Estimated by a model fitted to DFT

At the estimated HSE06 level, the Mg_Zr-V_Zr complex in monoclinic ZrO2 in P21/c shows a stabilization energy of the pair in Mg_Zr(0) + v_Zr(0) → Mg_Zr–v_Zr(0) of 1.14 eV.
At the estimated HSE06 level, the Sc_Si-Te_O complex in alpha-quartz SiO2 in P3221 shows a complex binding energy for total charge -1 of 0.63 eV.
At the ML-estimated HSE06 level, interstitial vanadium diffusion in AlN (net charge 0) shows a migration barrier of 2.04 eV.
At the ML-HSE06 level, a Ta_Ga substitution beside N on the O site in InGaZnO4 in P2/m (an ordered alloy) shows a binding energy (positive if they attract) (N_O(0) + Ta_Ga(+2) → N_O–Ta_Ga(+2)) of -0.21 eV.